Compound  Symmetry  Theory  Predicted band gap [eV]
MgCdSe$_2$  R3m  ML-DD-r²SCANH with spin-orbit coupling  2.82
VGeO$_3$Sb  C2/m  ML-hybrid DFT (HSE06)  0.00
C$_{30}$H$_{46}$  P-1  ML-hybrid DFT (HSE06)  4.34
CsAs2Cl7  Pnma  ML-hybrid DFT (HSE06)  4.23
Sc$_4$Ga$_2$O$_9$  P2$_1$/c  ML-hybrid DFT (HSE06)  5.69
SrSnTeO$_6$  P312  ML-DD-RSH-CAM with spin-orbit coupling  6.67
K$_3$ZrSeBrF$_4$  C2/c  ML-hybrid DFT (HSE06)  4.42
CaMgO$_2$  Fd-3m  ML-hybrid DFT (HSE06)  5.95
RbGdMgSe$_3$  Cmcm  ML-G0W0 with spin-orbit coupling  4.14
Sr$_5$Bi$_2$Sb$_2$  Cmce  ML-HSE06 with spin-orbit coupling  0.34
Na$_2$BiScS$_4$  P2/m  ML-hybrid DFT (HSE06)  2.47
SrThP14PdRu  P-1  ML-GW (G0W0@HSE06)  0.92
K$_2$SiAs$_2$  Ibam  ML-hybrid DFT (HSE06)  1.73
Tl$_2$GeUS$_4$  P2/m  ML-hybrid DFT (HSE06)  1.64
Sr$_4$LaBi$_3$O$_{12}$  R-3m  ML-hybrid DFT (HSE06)  0.00
HfZrI8  P2  ML-hybrid DFT (HSE06)  2.64